Machine-learning estimates, not calculations

surrogate r2SCAN+rVV10 gives the cubic BaMoO3 (100)/Pu2C3-type Y2C3 (100) interface a work of separation per unit area of 2.73 J/m2. surrogate r2SCAN+rVV10 gives the cubic TiIr3 (110)/rhombohedral NaErS2 (10-14) interface (remark: this method failed a lab check: work of separation) a work of separation per unit area of 1.82 J/m2. surrogate r2SCAN+rVV10 gives the rhombohedral PdCoO2 (0001)/rhombohedral CrI3 (0001) interface (remark: this method failed a lab check: work of separation) a work of separation per unit area of 1.56 J/m2. surrogate r2SCAN+rVV10 predicts that the cubic V3Ge (111)/tetragonal Sn (101) interface has a work of separation per unit area of 2.99 J/m2. surrogate r2SCAN+rVV10 predicts that the cubic Fe (110)/cubic Ba3SnO (100) interface has a work of separation per unit area of 1.94 J/m2. surrogate r2SCAN+rVV10 predicts that PbWO4 (001) with a Rh (001) overlayer (remark: this method failed a lab check: a work of adhesion's change between two substrates) has an interface separation energy of 1.18 J/m2. surrogate r2SCAN+rVV10 gives the cubic ScPt (111)/cubic LaRu2 (111) interface a work of separation per unit area of 2.64 J/m2. surrogate r2SCAN+rVV10 predicts that Im-3m Cs(110) on F-43m ZnTe(110) (remark: this method failed a lab check: work of separation) has a work of separation per unit area of 0.48 J/m2.